Surrogate-model predictions

bixbyite In2O3 (Ia-3), first-neighbour pair formed by substitutional Nb on the In site and one Ag atom in place of a host In atom by ML-HSE06 => binding energy (positive if they attract) (Ag_In(0) + Nb_In(+2) → Ag_In–Nb_In(+2)) 0.42 eV
α-quartz GeO2, nearest-neighbor pair of Se in place of one O atom and Mg substituting for Ge by ML-HSE06 => binding energy for E_F pinned at the host's own trapped hole's level 4 eV
monoclinic HfO2, beryllium at a hafnium site next to a Ni_Hf substitution by surrogate HSE06 (remark: shallow levels aren't counted) => transition level below conduction band (-4/-5) 0.24 eV
3C-SiC, Zn_C substitutional defect adjacent to B on the Si sublattice by ML-estimated HSE06 => energy lowering upon pairing, B_Si(-1) + Zn_C(+1) → B_Si–Zn_C(0) 2.2 eV
SrTiO3, Cd_i with charge +2, tetragonal by ML-estimated r2SCAN => migration barrier 1.03 eV
rutile SnO2, one Hf atom in place of a host Sn atom as a nearest neighbour of I occupying one O site by ML-predicted HSE06 => pair binding energy for a Fermi level at mid-gap 0.18 eV
wurtzite AlN (P63mc), Li_Al substitutional defect next to a vacant Al site by surrogate HSE06 (remark: shallow levels aren't counted) => +1/0 level, VBM-referenced 1.09 eV
α-Al2O3 (R-3c), interstitial C as a nearest neighbour of a single Ag atom replacing Al by estimated HSE06 => neutral-state association energy 5.75 eV
h-BN (P63/mmc), substitutional Hf on the B sublattice paired with a Cr interstitial by ML-HSE06 (remark: shallow levels aren't counted) => energy of the +2/+1 transition above the valence band top 2.09 eV
HfZrO4 (Pc), substitutional Li on the Zr site directly beside substitutional W on the Hf site, an ordered alloy by ML-predicted HSE06 => E_B (neutral) 4.68 eV
silicon, extra, interstitial silicon atom beside a sodium interstitial by ML-estimated HSE06 (remark: shallow levels aren't counted) => charge transition level (+1/0) below the conduction band minimum 0.5 eV
alpha-quartz SiO2, interstitial Cr next to interstitial H by ML-predicted HSE06 => binding energy of the pair in charge state 0 2.51 eV